Learned estimates of DFT results for real and hypothetical materials (not first-principles results).

Within ML-r²SCAN+rVV10, PbBrF(001) on a LaBi(100) substrate is found to have a minimum atom–atom distance between film and substrate of 3.19 Å.
LaScH2Se2 in P-6m2, hexagonal was studied in ML-r²SCAN shifted to the HSE06 gap, where its c-axis refractive index at 589 nm equals 3.16.
BaTiSi3O9(0001) on hexagonal CdS(11-20) was studied in ML-r²SCAN+rVV10 with HSE06 band edges, where its conduction band discontinuity ΔEc (positive if higher in BaTiSi3O9) equals 1.61 eV.
Within ML-r2SCAN meta-GGA, NaScP2W2O13 in C2 is found to have an energy of the next conduction band above the lowest one of 0.11 eV.
V3B4(001) on a TiN(100) substrate was studied in ML-r²SCAN+rVV10, where its contact potential equals 1.29 eV.
Within ML-r2SCAN meta-GGA, HfZrV2Ag8 in P-3m1, trigonal is found to have a product of electrical resistivity ρ and carrier mean free path λ of 23.2 ×10⁻¹⁶ Ω m².
TlLiReCl6 in P-31c, trigonal was studied in ML-r2SCAN meta-GGA, where its energy separation to the next valence band of the same spin equals 0.006 eV.
Within ML-r2SCAN meta-GGA, CrGa4PdRh6 in P4/mmm, tetragonal is found to have a volume magnetization μ0M of 0.030 T.